Estimated by a model fitted to DFT

* P213 PtAl(110) on Fm-3m Au(100): ML-r2SCAN+rVV10 separation work 2.73 J/m²
* TaGe2 (0001) [P6_222] grown on WS2 (0001) [P6_3/mmc]: ML-r2SCAN+rVV10 (remark: this method failed a lab check: work of separation) separation work 0.64 J/m²
* Sb2TeSe2 (0001) [R3m] grown on Ba2BiSbO6 (0001) [R-3]: ML-r2SCAN+rVV10 separation work 0.27 J/m²
* TaRu (110) [P4/mmm] grown on SmRh (111) [Pm-3m]: ML-r2SCAN+rVV10 separation work 3.86 J/m²
* HfZrO4 (001) [P-1] [baddeleyite (001)] grown on Bi2O2Te (101) [I4/mmm]: ML-r2SCAN+rVV10 separation work 1.23 J/m²
* I4/mcm W5Si3(100) on P63/mmc Hf(10-10): ML-r2SCAN+rVV10 separation work 4.12 J/m²
* YAg (100) [Pm-3m] grown on PbS (100) [Fm-3m]: ML-r2SCAN+rVV10 (remark: this method failed a lab check: work of separation) separation work 2.13 J/m²
* TiB2 (10-12) [P6/mmm] grown on PtO2 (100) [Pnnm]: ML-r2SCAN+rVV10 (remark: this method failed a lab check: work of separation) separation work 4.57 J/m²
* YRh2 (111) [Fd-3m] grown on PbSb2O6 (11-20) [P-31m]: ML-r2SCAN+rVV10 (remark: this method failed a lab check: work of separation) separation work 3.79 J/m²
* Ir (111) [Fm-3m] grown on Fe3C (010) [Pnma]: ML-r2SCAN+rVV10 separation work 5.82 J/m²
* Os (10-10) [P6_3/mmc] grown on In (101) [I4/mmm]: ML-r2SCAN+rVV10 separation work 3.09 J/m²
* Pnma Pd3B(001) on P63/mmc Tb(0001): ML-r2SCAN+rVV10 separation work 3.72 J/m²